Y<sub>3</sub>V<sub>4</sub>Te<sub>3</sub>WAu<sub>3</sub> (No. 156) | ML-HSE06 | estimated band gap 0.00 eV
CoSc<sub>5</sub>Nb<sub>6</sub>O<sub>24</sub> (No. 2) | ML-G0W0 from HSE06 with spin-orbit coupling | estimated band gap 3.92 eV
RbNbTe<sub>3</sub> (No. 14) | ML-HSE06 | estimated band gap 0.46 eV
RbInBr<sub>6</sub> (No. 2) | ML-HSE06 | estimated band gap 3.09 eV
Ga<sub>2</sub>AlAs<sub>3</sub>HCl (No. 12) | ML-HSE06 | estimated band gap 1.76 eV
Ti<sub>3</sub>VPd<sub>24</sub>Cl<sub>8</sub> (No. 187) | ML-HSE06 | estimated band gap 0.00 eV
Ca<sub>12</sub>H<sub>12</sub>N<sub>2</sub>O<sub>5</sub> (No. 2) | ML-HSE06 | estimated band gap 3.89 eV
KSc(SeO<sub>3</sub>)<sub>2</sub> (No. 62) | ML-HSE06 | estimated band gap 5.56 eV
BaUSi2O8 (Cmcm) | ML-HSE06 | estimated band gap 4.30 eV
Sc<sub>3</sub>InSe<sub>6</sub> (No. 187) | ML-HSE06 | estimated band gap 1.19 eV
Al<sub>2</sub>PaSnGe<sub>6</sub> (No. 1) | ML-HSE06 | estimated band gap 0.00 eV
Nb4NiSe10 (R-3) | ML-HSE06 | estimated band gap 0.00 eV
Th<sub>7</sub>Co<sub>17</sub>Si<sub>5</sub>Ge<sub>14</sub> (No. 166) | ML-HSE06 | estimated band gap 0.00 eV
Sr<sub>2</sub>MnVO<sub>7</sub> (No. 8) | ML-HSE06 | estimated band gap 3.45 eV
Rb<sub>2</sub>BiPuO<sub>6</sub> (No. 225) | ML-HSE06 | estimated band gap 2.22 eV
MnSnBr<sub>4</sub> (No. 166) | ML-HSE06 | estimated band gap 3.17 eV
Bi7InV24O72 (C2) | ML-HSE06 | estimated band gap 3.72 eV
Na<sub>2</sub>BaBeI<sub>6</sub> (No. 36) | ML-HSE06 | estimated band gap 4.60 eV
La<sub>2</sub>GeO<sub>4</sub>Cr (No. 31) | ML-HSE06 | estimated band gap 1.56 eV
La<sub>14</sub>Ti<sub>12</sub>O<sub>45</sub> (No. 46) | ML-HSEsol | estimated band gap 4.22 eV
CdHg<sub>5</sub>Se<sub>3</sub>S<sub>3</sub> (No. 1) | ML-HSE06 | estimated band gap 0.45 eV
CuIn<sub>4</sub>Se<sub>7</sub> (No. 31) | ML-HSE06 | estimated band gap 0.04 eV
Ag<sub>3</sub>AsO<sub>4</sub> (No. 14) | ML-HSEsol | estimated band gap 1.51 eV
HfVF<sub>6</sub> (No. 205) | ML-HSE06 | estimated band gap 3.89 eV
Ca<sub>2</sub>PrCr<sub>2</sub>BiO<sub>8</sub> (No. 9) | ML-HSE06 (remark: 4f levels left out) | estimated band gap 3.20 eV
Cs8Ga8AgAu3 (R3) | ML-DD-r2SCANH with spin-orbit coupling | estimated band gap 1.37 eV
K<sub>5</sub>Zn<sub>3</sub>Mo<sub>4</sub>Cl<sub>2</sub>F<sub>22</sub> (No. 11) | ML-HSE06 | estimated band gap 3.12 eV
Cd2MgSe3 (P21/m) | ML-HSE06 | estimated band gap 2.03 eV
La<sub>2</sub>Be<sub>2</sub>GeO<sub>7</sub> (No. 156) | ML-HSE06 | estimated band gap 5.65 eV
Ba<sub>8</sub>ScRh<sub>7</sub>F<sub>40</sub> (No. 2) | ML-HSEsol | estimated band gap 2.94 eV
Ag<sub>2</sub>SO<sub>3</sub> (No. 14) | ML-GW (G0W0 from r2SCAN) | estimated band gap 4.03 eV
La<sub>2</sub>MgZnSb<sub>2</sub>O<sub>2</sub> (No. 115) | ML-HSE06 | estimated band gap 1.27 eV